Surrogate-model predictions for real and hypothetical materials (not calculations).

ML-DFT (r2SCAN) run on Rb₂NdLaO₆ (space group C2/m), at 300 K finished: isotopically pure lattice thermal conductivity = 2.1 W m-1 K-1